Approximate values from a learned model for known or invented materials (not simulated directly).

two-layer HfTeS; ML-r2SCAN+rVV10 (remark: this method failed a lab check); separation energy per unit area 0.278 J m⁻²
La0.5Bi0.5ScO3/SrZr0.25Ti0.75O3 on AgTaO3(001); an ML model of a dielectric-dependent hybrid + SOC (remark: this method failed a lab check); valence-band offset (La<sub>0.5</sub>Bi<sub>0.5</sub>ScO<sub>3</sub> minus SrZr<sub>0.25</sub>Ti<sub>0.75</sub>O<sub>3</sub>) 0.93 eV
YAuSb<sub>2</sub> in P4/nmm; ML-r2SCAN+rVV10; shear modulus 29.1 GPa
Rh<sub>3</sub>Ir in P4<sub>2</sub>/mnm, rhodium–iridium anti-site defect pair, charge: 0; ML-r2SCAN meta-GGA; site-exchange energy for two neighboring atoms 0.01 eV
amorphous 57.9ZrO<sub>2</sub>-36.8SiO<sub>2</sub>-5.3La<sub>2</sub>O<sub>3</sub> (mol%); ML-r2SCAN+rVV10 (remark: a learned potential made the glass); mass per unit volume 4.50 g/cm^3
GaN channel with an a-Zr<sub>0.6</sub>Ti<sub>0.4</sub>O<sub>1.45</sub>N<sub>0.36</sub> dielectric; ML-r2SCAN with hybrid band edges (remark: a learned potential made the glass; this method failed a lab check); electron injection barrier 0.48 eV
K<sub>9</sub>Rb<sub>6</sub>Pt<sub>5</sub>O<sub>10</sub>(501) in Pnnm, from the bulk band edges; ML-r2SCAN meta-GGA; E<sub>vac</sub> − E<sub>VBM</sub> 2.04 eV
Fe(110)–LaAlO<sub>3</sub>(11−20) interface; ML-r2SCAN+rVV10 (remark: this method failed a lab check); interface separation energy 1.74 J m⁻²
a-S<sub>25</sub>Zn<sub>13</sub>Se<sub>62</sub>; ML-r2SCAN meta-GGA (remark: a learned potential made the glass); low-frequency dielectric constant 8.5
Sr<sub>6</sub>Nb<sub>4</sub>Al<sub>6</sub>Zn<sub>3</sub>Ge<sub>3</sub>C<sub>2</sub> in Fmmm; ML-r2SCAN meta-GGA; bulk modulus B 66 GPa
AlF<sub>3</sub>(10-11) in P-3c1; ML-r2SCAN meta-GGA; surface energy 1.04 J m⁻²
Ca<sub>3</sub>Al<sub>10</sub>TiO<sub>20</sub> in C2/m; ML-r2SCAN, quasi-harmonic to first order; r²SCAN orientation-averaged coefficient of linear thermal expansion at 300 K 5.2 10⁻⁶/K
Dy<sub>3</sub>Al<sub>4</sub>VZn<sub>15</sub>Bi<sub>2</sub> in P-6m2; ML-r2SCAN meta-GGA (remark: 4f levels left out); predicted band gap E<sub>g</sub> 0.00 eV
cubic LuMg(110)/cubic HfB<sub>12</sub>(110); ML-r2SCAN+rVV10 (remark: this method failed a lab check); work of separation per unit area 4.24 J m⁻²
Zr<sub>3</sub>Nb<sub>6</sub>Fe<sub>2</sub>Bi<sub>4</sub> in P2/m, neutral missing Zr atom (v<sub>Zr</sub>), Zr-rich; ML-r2SCAN meta-GGA; formation enthalpy 2.15 eV
Li<sub>2</sub>NdCuOTeS in Pmmn; ML-r2SCAN+rVV10 (remark: without LO-TO splitting); ω<sub>max</sub>(Γ) 542 cm⁻¹
CoAl(110)–CaF<sub>2</sub>(110) interface; ML-r2SCAN+rVV10 with HSE06 band edges; n-type Schottky barrier 3.82 eV
hcp Os, isolated Ru solute atom; ML-r2SCAN+rVV10; solution energy relative to the elemental solute 0.23 eV
Ni<sub>2</sub>In deposited on In<sub>2</sub>AsP(001); ML-r2SCAN meta-GGA; interface energy 0.26 J m⁻²
MoO3 in P21/c, (100) surface; ML-r2SCAN meta-GGA; surface energy 0.36 J m⁻²
Sc<sub>2</sub>WO<sub>6</sub>(101) in P4<sub>2</sub>/mnm, from the bulk band edges; ML-HSE06 hybrid DFT; E<sub>vac</sub> − E<sub>VBM</sub> 7.72 eV
RbAg<sub>3</sub>HfS<sub>4</sub> in P-43m; ML-r2SCAN+rVV10; predicted band gap E<sub>g</sub> 1.74 eV
amorphous 55Al<sub>2</sub>O<sub>3</sub>-45Y<sub>2</sub>O<sub>3</sub> (mol%); an ML model of a learned potential; density (d) 4.05 g/cm^3
ZnIn<sub>2</sub>GeN<sub>4</sub> in I-42m; ML-r2SCAN meta-GGA; high-frequency dielectric constant ε<sub>∞</sub> (r2SCAN) 7.09
tetragonal Bi<sub>2</sub>OS<sub>2</sub>(001) with a hexagonal Nb<sub>5</sub>N<sub>6</sub>(10-10) overlayer; ML-r2SCAN+rVV10 with HSE06 band edges (remark: this method failed a lab check); n-type Schottky barrier -0.45 eV
amorphous 89Ta<sub>2</sub>O<sub>5</sub>-11Sc<sub>2</sub>O<sub>3</sub> (mol%); ML-r2SCAN meta-GGA (remark: a learned potential made the glass); low-frequency dielectric constant 18.7
NiMgO<sub>4</sub> in I4<sub>1</sub>md; ML-r2SCAN+U; free-carrier plasma frequency 1.17 eV
CsLaSb<sub>2</sub>O<sub>7</sub> in P1; ML-r2SCAN+rVV10; shear modulus 43.7 GPa
ordered CdSe<sub>0.5</sub>S<sub>0.5</sub> in P-4m2, C-on-S substitution (C<sub>S</sub>), in the growth that favours it most; ML-r2SCAN+rVV10 with HSE06 band edges (remark: further charges may be stable); midgap formation energy 4.44 eV
ErPtGa in Pnma, (100) surface; ML-r2SCAN meta-GGA; electron work function 2.82 eV
amorphous SiO2/HfO2 with an oxide layer of 50% Ho and 50% Mg; ML-r2SCAN meta-GGA (remark: a learned potential made the glass; this method failed a lab check; the HfO2 is largely crystalline); threshold voltage shift ΔV<sub>th</sub> -0.343 V
ZnSiAs<sub>2</sub> in P-42c; ML-r2SCAN+rVV10; predicted band gap E<sub>g</sub> 0.65 eV